Output of a DFT surrogate for real and hypothetical materials (not calculations):

We ran ML-r2SCAN+rVV10 with HSE06 band edges on a germanium substitutional on arsenic (Ge$_{\mathrm{As}}$) in As$_4$Ba$_3$Sn$_2$ (space group C2/c) (remark: further charges may be stable) and found that its transition level ε(+1/0) measured from the VBM is 0.09 eV.
When amorphous PYON (28.1 at.% P, 6.2 at.% Y, 38.1 at.% O and 27.6 at.% N) is calculated with ML-r2SCAN+rVV10 (remark: a learned potential made the glass), the Young modulus is 108 GPa.